Formula & Space group & Case & Theory & Remark & Result \\
\hline
cubic Pd(110)/orthorhombic LaAsTe(101) interface & - & - & ML-r²SCAN+rVV10 with HSE06 band edges & this method failed a lab check & barrier height Φ$_{Bn}$ 0.25 eV \\
ZrMo$_{2}$O$_{8}$ & C2/m, No. 12 & nitrogen substitutional on oxygen ($\mathrm{N_{O}}$) & ML-hybrid DFT (HSE06) & further charges may be stable & (0/-) thermodynamic transition level above the valence band edge 1.94 eV \\
cubic Al(100)/Cu$_{2}$MoS$_{4}$(001) [I$\bar{4}$2m] interface & - & - & ML-r²SCAN+rVV10 with HSE06 band edges & this method failed a lab check & barrier height Φ$_{Bn}$ 0.45 eV \\
Sr$_{6}$Mg$_{23}$F & Fm$\bar{3}$m, No. 225 & - & ML-r²SCAN, quasi-harmonic to first order & - & average linear CTE at 300 K (r2SCAN) 19.4 ×10⁻⁶ K⁻¹ \\
ScH$_{4}$VP$_{2}$O$_{7}$ & P2$_{1}$/c, No. 14 & - & ML-r²SCAN+U & - & K$_{0}$ 46.9 GPa \\
(SiO$_{2}$)$_{0.895}$(Al$_{2}$O$_{3}$)$_{0.083}$(Y$_{2}$O$_{3}$)$_{0.022}$ glass & - & - & ML-DFT (r2SCAN) & a learned potential made the glass & predicted band gap including tail states 4.93 eV \\
Al$_{5}$Co$_{4}$Ag$_{15}$ & P$\bar{4}$3m, No. 215 & - & ML-DFT (r2SCAN) & - & plasma frequency 3.38 eV \\
Mg$_{24}$In$_{7}$BiN$_{12}$ & Amm2, No. 38 & - & ML-DFT (r2SCAN) & - & plasma frequency 3.39 eV \\
GdFe3O6 & P-42m & - & ML-r²SCAN+rVV10 & - & predicted E$_{g}$ 1.27 eV \\
a-Nb$_{0.6}$Hf$_{0.4}$O$_{1.4}$N$_{0.6}$ deposited on Si & - & - & ML-r²SCAN with hybrid band edges & a learned potential made the glass; this method failed a lab check & ΔE$_{c}$ (barrier for electrons) -0.07 eV \\
CaLuHf2N4 & P2/m & neutral N vacancy, N-rich & ML-DFT (r2SCAN) & - & formation energy E$_{f}$ 4.54 eV \\
Nd$_{4}$YTbMn$_{2}$N$_{8}$ & C2, No. 5 & (2 0 $\bar{1}$)-oriented surface & ML-RPBE & - & DFT (RPBE) adsorption energy for C* 2.88 eV \\